Sr₄Pd₃O₉ (P-42₁m) | ML-DFT-HSE06 | predicted band gap 2.56 eV
K2NpCo2TeO12 (P312) | ML-DFT-HSE06 | predicted band gap 3.03 eV